Approximate values from a learned model for real and hypothetical materials (not calculations):

[ML-DFT-r2SCAN] (10-10) ZnCuRu6 surface [P63/mmc]: adsorption energy of O by r2SCAN = -0.51 eV
[ML-DFT-r2SCAN] (01-12) Fe15O16 surface [R-3m]: adsorption energy of S by r2SCAN = -0.93 eV
[an ML model of the study of adsorption in HSE06 (starting from r2SCAN's structures)] (010) BaSnO2 surface [Pbcm]: adsorption energy of NH3 by HSE06 = -0.54 eV
[an ML model of the study of adsorption in HSE06 (starting from r2SCAN's structures)] (140) Mg2VCoCuB surface [Amm2]: adsorption energy of OH by HSE06 = -1.84 eV
[ML-RPBE] Sc5Au25Te8 [I4/m], (001) surface: adsorption energy of O by RPBE = 1.64 eV
[ML-RPBE] Rh2AlAs [P21/m], (011) surface: adsorption energy of N by RPBE = 0.89 eV
[ML-RPBE] Sc3Ni3Cu [Cmcm], (310) surface: adsorption energy of S by RPBE = -2.78 eV
[an ML model of the study of adsorption in HSE06+D4 (starting from r2SCAN's structures)] (110) Co3ZnSb8 surface [P2/m]: adsorption energy of H by HSE06+D4 = -0.19 eV